Estimates for ideal, clean interfaces

ML-predicted r2SCAN+rVV10 gives Pm-3m RbHgF3(100) on I4/mmm Ba2ZrO4(001) a work of separation of 1.41 J/m^2.
ML-predicted r2SCAN+rVV10 predicts that an orthorhombic Ag3Sn(021)/SnSe(100) (Pnma) stack (remark: this method failed a lab check: work of separation) has a work of separation of 0.72 J/m^2.